* MgSnTe3 [R-3]: ML-r²SCAN+rVV10 cohesive energy 3.00 eV/atom
* Y₄Ho₂Zn₆Sn₂Sb₄As₃ [C2/m]: ML-DFT-r2SCAN interband ε2 (3 eV) 17.4